Estimated by a model fitted to DFT

formula, method, remark, work of separation [J/m²]
TlSe(100) with a CoPt(101) overlayer, ML-estimated r2SCAN+rVV10, this method failed a lab check: work of separation, 1.5
Nb5Si3(100) with a NbAs(001) overlayer, ML-estimated r2SCAN+rVV10, -, 4.2
Ca3PN(100) with a hexagonal Co(10-11) overlayer, ML-estimated r2SCAN+rVV10, this method failed a lab check: work of separation, 1.9
R-3m Ti5Al2C3(0001) on Fm-3m GeTe(111), ML-estimated r2SCAN+rVV10, this method failed a lab check: work of separation, 3
SrGd2O4(100) with a hexagonal CdS(10-10) overlayer, ML-estimated r2SCAN+rVV10, -, 0.6
AgMg(110) in contact with Hf-terminated SrHfO3(101), ML-estimated r2SCAN+rVV10, this method failed a lab check: a work of adhesion's change between two substrates, 1.1
TiIr3(110) with a LaCu2(0001) overlayer, ML-estimated r2SCAN+rVV10, -, 4.3
Sc5Ge3(10-11) with an α-W(110) overlayer, ML-estimated r2SCAN+rVV10, -, 3.2
Cs2GeF6(111) with a Sb2Te(0001) overlayer, ML-estimated r2SCAN+rVV10, this method failed a lab check: work of separation, 0.2
Pm-3m SrTiO3(110) on R-3m AgScO2(0001), ML-estimated r2SCAN+rVV10, -, 1
Tl(0001) in contact with MgF2(100), ML-estimated r2SCAN+rVV10, this method failed a lab check: a work of adhesion's change between two substrates, 0.3
KO(111) with a PtO2(010) overlayer, ML-estimated r2SCAN+rVV10, -, 1
CaCrO4(101) with an Al(111) overlayer, ML-estimated r2SCAN+rVV10, this method failed a lab check: work of separation, 1.3
RhTe(10-11) with an α-W(110) overlayer, ML-estimated r2SCAN+rVV10, -, 3.8
Mg3NF3(100) with a TaIr3(100) overlayer, ML-estimated r2SCAN+rVV10, this method failed a lab check: work of separation, 1.9
ScAlO3(001) with a TbHg(110) overlayer, ML-estimated r2SCAN+rVV10, this method failed a lab check: work of separation, 1.9
Pm-3m YZn(110) on I4/mmm Li2CN2(101), ML-estimated r2SCAN+rVV10, this method failed a lab check: work of separation, 0.8
RbLaSe2(10-14) with a CuAu(101) overlayer, ML-estimated r2SCAN+rVV10, this method failed a lab check: work of separation, 0.9
Ba4As2O(001) with a ZnSiN2(010) overlayer, ML-estimated r2SCAN+rVV10, -, 1.6
FeF2(001) with a WSi2(001) overlayer, ML-estimated r2SCAN+rVV10, this method failed a lab check: work of separation, 1.6
α-W(110) with a PdSi(101) overlayer, ML-estimated r2SCAN+rVV10, -, 4.1
rhombohedral LaAlO3(10-14) with a Ni3Se2(01-12) overlayer, ML-estimated r2SCAN+rVV10, this method failed a lab check: work of separation, 0.9
Co2MnGe(111) with a FeNi3(100) overlayer, ML-estimated r2SCAN+rVV10, -, 5
RbF(100) with a PtCoO2(0001) overlayer, ML-estimated r2SCAN+rVV10, this method failed a lab check: work of separation, 0.8
MoN(11-20) with a TaO2(100) overlayer, ML-estimated r2SCAN+rVV10, -, 2.6
YPtSb(110) with a CaH2(100) overlayer, ML-estimated r2SCAN+rVV10, -, 1.2
cubic ZnS(110) with a PdHg(110) overlayer, ML-estimated r2SCAN+rVV10, this method failed a lab check: work of separation, 0.7
CaO(100) with an InTaO4(11-1) overlayer, ML-estimated r2SCAN+rVV10, -, 1.2
PbF2(111) with a Cr(100) overlayer, ML-estimated r2SCAN+rVV10, this method failed a lab check: work of separation, 1.1
Ir(001) in contact with CaSnO3(001), ML-estimated r2SCAN+rVV10, this method failed a lab check: a work of adhesion's change between two substrates, 2.2
TaB(010) with an YPo(100) overlayer, ML-estimated r2SCAN+rVV10, -, 2.5
Pnma SrCO3(001) on P21/c SrBiO3(011), ML-estimated r2SCAN+rVV10, -, 1.1